A machine-learned model estimated all of the following values to approximate the stated functional; they are not calculations or measurements. Some random noise has been added.

As for a defect pair in SiGe, ordered as zinc blende (the real alloy is random) with O on the Ge sublattice next to a single In atom replacing Ge (remark: all defects neutral), the binding energy with ML-estimated HSE06 comes out at 1.2 eV.
With the ML-estimated HSE06 functional, the sequential binding energy (energy with which the preformed neutral cluster holds one further neutral interstitial) for a vacant site bordered by two Sb in substitutional positions in Ge with Ru at an interstitial site attached works out to 2.9 eV.
The vacancy-dopant cluster binding energy (amount by which the neutral cluster lies below all its isolated neutral parts) for a single As2V defect in Ge, according to ML-estimated HSE06, is about 3.07 eV.
Note on a single Zn interstitial paired with the W_Ge substitutional defect at nearest-neighbour distance in germanium: binding energy (drop in energy from two distant neutral defects to one neutral pair) with ML-estimated HSE06 is about 1.88 eV.
The ML-estimated HSE06 data give the pair binding energy (energy of the isolated neutral defects minus that of the neutral pair) for a complex of one Mn atom in place of a host Ge atom and Ga on the Ge sublattice at nearest-neighbour separation in Ge as about -0.07 eV.
In the case of an interstitial Li atom attached to the vacancy-dopant cluster C2V in silicon, the interstitial binding energy (relative to the existing neutral cluster and a distant neutral interstitial, positive if bound) from ML-estimated HSE06 is 3.0 eV.
What does ML-estimated HSE06 give for the neutral-pair binding energy (positive when the pair is more stable than its separate neutral parts) of the 1NN complex of a single Pt interstitial with a vacancy left by a missing Ge atom in SiGe, ordered as zinc blende (the real alloy is random)? 4.3 eV.
With ML-estimated HSE06, the interstitial trapping energy (energy before capture minus energy after, neutral charge states throughout) for an interstitial Au atom trapped by a monovacancy with three S substituted in its first shell in Si is about 3.40 eV.
The ML-estimated HSE06 data give the binding energy (separated minus paired, all defects neutral) for the 1NN complex of Ca substituting for Ge with an interstitial Cr atom in Ge (Fd-3m) as about 2.1 eV.
Modelling a single B interstitial next to interstitial O in SiGe with ML-estimated HSE06, one finds that the neutral binding energy (referenced to the two isolated neutral defects, positive if pairing is favoured) is 1.7 eV.
Within ML-estimated HSE06, the pair binding energy for the 1NN complex of Br on a host lattice site with one Cl atom in an interstitial position in germanium (remark: all defects neutral) comes to 2.3 eV.
